Compound  Functional  Interface energy E_int [J/m^2]
ZrIr3 deposited on AlP(110)  ML-DFT (r2SCAN)  0.55
TiB2 deposited on Ge(110)  ML-DFT (r2SCAN)  2.10
Ir2Si on AlN(0001)  ML-DFT (r2SCAN)  1.84
Hf2Pd deposited on 3C-SiC(100)  ML-DFT (r2SCAN)  1.30
Er3Si5 deposited on BP(110)  ML-DFT (r2SCAN)  0.76
Ag3In deposited on InAlAs2(001)  ML-DFT (r2SCAN)  0.65
ZrOs deposited on GaP(100)  ML-DFT (r2SCAN)  0.57
PdSn3 deposited on AlAs(001)  ML-DFT (r2SCAN)  0.70
ZrRu deposited on ZnTe(001)  ML-DFT (r2SCAN)  0.77
ScCo2 on GaN(000-1)  ML-DFT (r2SCAN)  0.38
ErAs deposited on GaSb(100)  ML-DFT (r2SCAN)  0.74
Ti2Pd deposited on InGaP2(110)  ML-DFT (r2SCAN)  -0.24